Values estimated by a neural network for real and hypothetical materials (not first-principles results)

- interface between Ag (001) and IrSi (011) (MnP structure): ML-r²SCAN+rVV10 (remark: this method failed a lab check) work of adhesion (at most twice the metal's surface energy) 2.31 J/m²